A fitted model's guesses for possibly hypothetical materials (not first-principles results)

[ML-HSE06 hybrid DFT] Gd2O6Te(110) slab [Cmce, orthorhombic], from the bulk band edges: ionization energy = 6.94 eV
[ML-HSE06 hybrid DFT] GaGeN3Zn(010) slab [C222_1, orthorhombic], from the bulk band edges: ionization energy = 6.61 eV
[ML-r²SCAN+rVV10] magnesium telluride(11-20) slab [P6_3mc, hexagonal], from the bulk band edges: ionization energy = 6.17 eV
[ML-HSE06 hybrid DFT] MnO6SeSr2(121) slab [I4/m, tetragonal], from the bulk band edges: ionization energy = 5.49 eV
[ML-HSE06 hybrid DFT] BGeTe3 [P-31m], (0001) surface, from the bulk band edges: ionization energy = 5.23 eV
[ML-HSE06 hybrid DFT] Ca2Hf3O8 [C2/m], (100) surface, from the bulk band edges: ionization energy = 5.18 eV
[ML-HSE06 hybrid DFT] ordered Sn0.25Ge0.75O2(101) slab [Immm, orthorhombic], from the bulk band edges: ionization energy = 8.97 eV
[ML-HSE06 hybrid DFT] calcium zinc oxide CaZnO2 [Pnma, orthorhombic], (100)-oriented surface, from the bulk band edges: ionization energy = 6.57 eV
[ML-r²SCAN+rVV10] AgLaS2SrTe(011) slab [Cmcm, orthorhombic], from the bulk band edges: ionization energy = 5.57 eV
[ML-HSE06 hybrid DFT] cesium mercury selenide Cs2Hg3Se4 [Ibam, orthorhombic], (101)-oriented surface, from the bulk band edges: ionization energy = 5.30 eV
[ML-r2SCAN meta-GGA] OP2(12-32) slab [R-3, rhombohedral], from the bulk band edges: ionization energy = 5.66 eV
[ML-r2SCAN meta-GGA] Cl2Li5P(011) slab [Immm, orthorhombic], from the bulk band edges: ionization energy = 3.62 eV
[ML-r²SCAN+rVV10] barium lanthanum copper selenide BaLaCuSe3 [Pnma, orthorhombic], (010)-oriented surface, from the bulk band edges: ionization energy = 3.05 eV
[ML-r²SCAN+rVV10] Te2S [P63mc], (21-30) surface, from the bulk band edges: ionization energy = 5.29 eV
[ML-HSE06 hybrid DFT] ordered Mo1.25W0.75Se2S3(10-14) slab [R-3, rhombohedral], from the bulk band edges: ionization energy = 5.49 eV
[ML-HSE06 hybrid DFT] potassium manganese oxide K2Mn3O4 [C2/c, monoclinic], (100)-oriented surface, from the bulk band edges: ionization energy = 2.76 eV
[ML-HSE06 hybrid DFT] C10H12MnN2O8S2(110) slab [P2_1/c, monoclinic], from the bulk band edges: ionization energy = 6.22 eV
[ML-HSE06 hybrid DFT] CuScF4 [P-1], (011) surface, from the bulk band edges: ionization energy = 6.57 eV
[ML-HSE06 hybrid DFT] BaSnN2 [Cmce], (110) surface, from the bulk band edges: ionization energy = 3.60 eV
[ML-r2SCAN meta-GGA] NaLiTe2H2O8 [P21/c], (10-2) surface, from the bulk band edges: ionization energy = 7.51 eV
[ML-HSE06 hybrid DFT] H2O5Ta2(20-1) slab [C2/m, monoclinic], from the bulk band edges: ionization energy = 6.93 eV
[ML-HSE06 hybrid DFT] ThZrGe2Te7Se [P21/m], (001) surface, from the bulk band edges: ionization energy = 5.34 eV
[ML-HSE06 hybrid DFT] In3GaO6 [R-3], (41-50) surface, from the bulk band edges: ionization energy = 7.37 eV
[ML-HSE06 hybrid DFT] praseodymium erbium cadmium oxide PrEr2Cd3O8 [C2/m, monoclinic], (010)-oriented surface, from the bulk band edges (remark: 4f levels left out): ionization energy = 5.58 eV